rhombohedral CaMgGe₂O₆ (space group R3̄, no. 148), (0001) facet by an ML model of the study of adsorption in HSE06+D4 (starting from r2SCAN's structures) → F adsorption energy (HSE06+D4) 1.88 eV
monoclinic Sm₄Y₈Mg₄Sb₂S₂₇ (space group P2, no. 3) by ML-r2SCAN+rVV10 → hole mass 1.87 m_0
tetragonal Li₂CuTaS₄ (space group P4̄2m, no. 111) by ML-DFT-r2SCAN → shear modulus 9.4 GPa
monoclinic In₃CuAu₁₃ (space group P2₁, no. 4) by ML-DFT-r2SCAN → shear modulus 18.9 GPa
LaAcO2Te (space group I4mm) by ML-DFT-r2SCAN → hole mass 0.64 m_0
a-Ba₂₄.₅Si₉.₉Y₈.₆O₅₇.₁ by ML-r2SCAN with HSE06's shift (remark: a learned potential made the glass; this method failed a lab check) → predicted band gap energy by the Tauc method 4.86 eV
SrSc4Mg5 (space group P4/mmm), (111) surface by ML-DFT-r2SCAN → surface energy σ 0.98 J/m²
orthorhombic TiZr₃O₈ (space group Immm, no. 71), 300 K by ML-DFT-r2SCAN → isotope-pure lattice thermal conductivity (LTC) 6.2 W/m-K
tetragonal La₂Er₂Mg₂ScZn (space group P4mm, no. 99) by ML-DFT-r2SCAN → bulk modulus K 42.9 GPa
cubic MgZn₃S₄ (space group P4̄3m, no. 215), migration of the Mg interstitial, ion charge: 2, path: the easiest by ML-r2SCAN on a learned potential's paths → activation energy for migration 0.91 eV
Zn₀.₈₁₂₅Mg₀.₁₈₇₅S₀.₃₁₂₅Se₀.₆₈₇₅/GeSn (Sn fraction 0.03125) heterojunction, (110) orientation, at the in-plane lattice constant of GaAs by ML-HSE06 with spin–orbit coupling (remark: this method failed a lab check) → CBM of Ge₀.₉₆₈₇₅Sn₀.₀₃₁₂₅ relative to Zn₀.₈₁₂₅Mg₀.₁₈₇₅S₀.₃₁₂₅Se₀.₆₈₇₅ -0.13 eV
monoclinic Ti₄Ta₂C₃As₃ (space group C2/c, no. 15) by ML-DFT-r2SCAN → plasma energy ħω_p 3.11 eV